Machine-learning estimates (not calculations):

Ba<sub>2</sub>Rh<sub>4</sub>ZnAs<sub>3</sub> (No. 115) / ML-r2SCAN meta-GGA / volume 19.7 Å³ per atom
MnNi3Zn12 (P4/mmm) / ML-GGA-PBEsol / volume 12.5 Å³ per atom